Rough figures, taken from calculations and perturbed at random

Crystal, Symmetry, Case, Method, Remark, Result
Ge, Fd-3m, "migration of interstitial iron, diamond-cubic, charge +1, unpaired electrons: 3", approximate r2SCAN, "The search reached its limit of time before it had tried every likely hop, so a lower path is likelier than usual", migration barrier (in all three dimensions) 0.46 eV
bixbyite Y2O3, -, Hf on Y's site next to N on O's site, approximate HSE06, Hf_Y–N_O(+5) may not be converged, (+5/+3) level measured from the valence band maximum 0.56 eV
α-GaN, -, complex of C substituting for Ga and In on the Ga sublattice at nearest-neighbour separation, approximate HSE06, -, transition level for +1/0 relative to the VBM 3.26 eV
zinc-blende SiGe, -, "extra, interstitial O atom beside the Ge vacancy, an ordered alloy", approximate HSE06, v_Ge–O_i(-2) can rearrange into a lower defect; the host may rearrange around v_Ge–O_i(-2); v_Ge–O_i can rearrange into a lower defect; v_Ge(-2) can rearrange into a lower defect, charge-conserving binding energy for v_Ge(-2) + O_i(0) → v_Ge–O_i(-2) 2.26 eV
periclase (MgO), -, nearest-neighbor pair of a V_Mg vacancy and a Sc_Mg substitution, approximate HSE06, -, association energy for Sc_Mg(+1) + v_Mg(0) → Sc_Mg–v_Mg(+1) 0.58 eV
monoclinic HfO2, -, nearest-neighbor pair of S replacing an O atom and a S_O substitution, approximate HSE06, a level of S_O–S_O may be missing, association energy for S_O(0) + S_O(0) → S_O–S_O(0) 0.19 eV
zinc-blende GaP, F-43m, O_P-V_Ga complex, approximate HSE06, -, (0/-1) level measured from the valence band maximum 0.87 eV
InGaZnO4, P2/m, "nearest-neighbor pair of a Si_Ga substitution and magnesium substituting for zinc, an ordered alloy", approximate HSE06, -, binding energy of the neutral pair -0.03 eV
wurtzite ZnO, -, complex of a Cl_O substitution and Cl on the O site, approximate HSE06, -, binding energy in the neutral charge state -0.88 eV
GeO2, P42/mnm, "vanadium migration by the interstitial mechanism, rutile, charge +2, unpaired electrons: 3", approximate HSE06 hybrid DFT, -, migration barrier (along [0 0 1]) 1.61 eV
4H-SiC, -, 1NN complex of a vacant C site with substitutional S on the C site, approximate HSE06, -, E_B (neutral) 3.96 eV
monoclinic Ga2O3, -, Mg_Ga-N_O pair, approximate HSE06, Mg_Ga–N_O(+1) is lower with its parts further apart; Mg_Ga–N_O(+1) has rearranged away from the named sites; the host may rearrange around Mg_Ga–N_O(+1), stabilization energy of the pair in Mg_Ga(-1) + N_O(+2) → Mg_Ga–N_O(+1) 1.25 eV
alpha-quartz SiO2, P3221, substitutional Ga on the Si site as a nearest neighbour of one C atom in place of a host O atom, approximate HSE06, C_O–Ga_Si(+1) has rearranged away from the named sites; C_O–Ga_Si can rearrange into a lower defect, pair binding energy for a Fermi level at mid-gap 0.5 eV
diamond cubic Si, Fd-3m, interstitial C next to interstitial F, approximate HSE06, -, "0/-1 level, VBM-referenced 0.8 eV"
wurtzite AlN, -, Ge substituting for Al with Sc substituting for Al as its nearest neighbour, approximate HSE06, -, CBM-referenced depth of ε(+1/-1) 1.28 eV
α-Al2O3, -, nearest-neighbor pair of zinc substituting for aluminum and substitutional carbon on the oxygen sublattice, approximate HSE06, C_O–Zn_Al(-2) is lower with its parts further apart; C_O–Zn_Al(-3) has rearranged away from the named sites, transition level above valence band (-2/-3) 5.01 eV
monoclinic ZrO2, -, first-neighbour pair formed by Ti at a site normally held by Zr and Ca substituting for Zr, approximate HSE06, -, transition level above valence band (-2/-3) 5.14 eV
CaF2, Fm-3m, Y on Ca's site next to interstitial F, approximate HSE06, -, location of ε(+1/0) above the valence band edge 1.08 eV
cuprite Cu2O, -, nearest-neighbor pair of a H atom at an interstitial site and a H interstitial, approximate HSE06, -, binding energy of the 0 complex 1.16 eV
cubic BN, -, complex of a C_B substitution and a Mg atom occupying a B site, approximate HSE06, -, binding energy (positive if they attract) (between neutral defects) 5.2 eV
"Hf0.5Zr0.5O2 in hafnia's polar orthorhombic form, with Hf and Zr in alternate (001) planes", -, La on Hf's site next to Y on Hf's site, approximate HSE06, the host may rearrange around La_Hf–Y_Hf(+2); the host may rearrange around La_Hf–Y_Hf(+1), transition level above valence band (+2/+1) 0.34 eV
2H-WSe2, -, nearest-neighbor pair of P on the Se site and Cl at a Se site, approximate HSE06, -, binding energy (positive if they attract) (Fermi level at the conduction band's bottom) 0.33 eV
rutile SnO2, P42/mnm, F on O's site next to a vacancy of Sn, approximate HSE06, the host may rearrange around F_O–v_Sn(+1); F_O–v_Sn can rearrange into a lower defect; v_Sn(0) can rearrange into a lower defect; the host may rearrange around v_Sn(0); v_Sn can rearrange into a lower defect, binding energy of the +1 complex 1.62 eV
HfSiO4, -, "Ni interstitial [0], zircon-type", approximate r2SCAN, -, hopping barrier for long-range diffusion (along [0 0 1]) 0.46 eV